Machine-learning estimates:

Compound; Theory; Remark; Effective work function [eV]
crystalline Hf3TiN4 on amorphous Al2O3; ML-r2SCAN; "a learned potential made the glass; this method failed a lab check"; 5.1
Y3Rh on amorphous ZrO2; ML-r2SCAN; "a learned potential made the glass; this method failed a lab check"; 3.6
V3Mo in contact with a-HfO2; ML-r2SCAN; "a learned potential made the glass; this method failed a lab check"; 3.8
crystalline Ru3Sb in contact with a-HfO2, with 7 interfacial O atoms per nm²; ML-r2SCAN; "a learned potential made the glass; this method failed a lab check"; 5.5
Tc3Pt in contact with a-HfO2, with 4.5 interfacial O atoms per nm²; ML-r2SCAN; "a learned potential made the glass; this method failed a lab check"; 4.8
crystalline Ti3HfN4 in contact with a-HfO2; ML-r2SCAN; "a learned potential made the glass; this method failed a lab check"; 3.6
crystalline Mg3Ca in contact with a-Al2O3; ML-r2SCAN; "a learned potential made the glass; this method failed a lab check"; 3.2
largely disordered TiBa in contact with a-HfO2; ML-r2SCAN; "a learned potential made the glass; this method failed a lab check"; 3.3
PdTi in contact with a-HfSiO4, with 4.5 interfacial O atoms per nm²; ML-r2SCAN; "a learned potential made the glass; this method failed a lab check"; 4.4
Ba3Ti on amorphous HfO2; ML-r2SCAN; "a learned potential made the glass; this method failed a lab check"; 3.3
crystalline RuC in contact with a-Al2O3, with 7 interfacial O atoms per nm²; ML-r2SCAN; "a learned potential made the glass; this method failed a lab check"; 5.2
largely disordered IrPb in contact with a-Al2O3, with 4.5 interfacial O atoms per nm²; ML-r2SCAN; "a learned potential made the glass; this method failed a lab check"; 4.9
crystalline MoTi on amorphous Al2O3 with 7 O/nm² between them; ML-r2SCAN; "a learned potential made the glass; this method failed a lab check"; 4.2
CaNb in contact with a-SiO2; ML-r2SCAN; "a learned potential made the glass; this method failed a lab check"; 3.0
Sn3Y in contact with a-HfO2; ML-r2SCAN; "a learned potential made the glass; this method failed a lab check"; 3.7
NbTi in contact with a-HfSiO4, with 4.5 interfacial O atoms per nm²; ML-r2SCAN; "a learned potential made the glass; this method failed a lab check"; 4.1
Ca3Au in contact with a-SiO2; ML-r2SCAN; "a learned potential made the glass; this method failed a lab check"; 3.0
SnTi in contact with a-Al2O3, with 7 interfacial O atoms per nm²; ML-r2SCAN; "a learned potential made the glass; this method failed a lab check"; 4.5
crystalline Ru3Ta in contact with a-ZrO2; ML-r2SCAN; "a learned potential made the glass; this method failed a lab check"; 4.2
Pb3V in contact with a-Al2O3; ML-r2SCAN; "a learned potential made the glass; this method failed a lab check"; 4.1
CdTi on amorphous SiO2; ML-r2SCAN; "a learned potential made the glass; this method failed a lab check"; 3.7
AlSn in contact with a-HfO2, with 7 interfacial O atoms per nm²; ML-r2SCAN; "a learned potential made the glass; this method failed a lab check"; 3.8
crystalline Zr3AgC4 in contact with a-ZrO2; ML-r2SCAN; "a learned potential made the glass; this method failed a lab check"; 3.7
PtMo on amorphous HfO2; ML-r2SCAN; "a learned potential made the glass; this method failed a lab check"; 4.3
ScZn in contact with a-Al2O3; ML-r2SCAN; "a learned potential made the glass; this method failed a lab check"; 3.5
crystalline Mo3Mg in contact with a-ZrO2; ML-r2SCAN; "a learned potential made the glass; this method failed a lab check"; 3.8
crystalline GaTaC2 in contact with a-ZrO2; ML-r2SCAN; "a learned potential made the glass; this method failed a lab check"; 4.4
Ta3V on amorphous SiO2; ML-r2SCAN; "a learned potential made the glass; this method failed a lab check"; 4.0
Cd3Os on amorphous HfO2; ML-r2SCAN; "a learned potential made the glass; this method failed a lab check"; 3.8
PdHf in contact with a-ZrO2; ML-r2SCAN; "a learned potential made the glass; this method failed a lab check"; 3.8
crystalline Ir3Mg on amorphous HfO2 with 2 O/nm² between them; ML-r2SCAN; "a learned potential made the glass; this method failed a lab check"; 4.8
Zr3W in contact with a-SiO2; ML-r2SCAN; "a learned potential made the glass; this method failed a lab check"; 3.6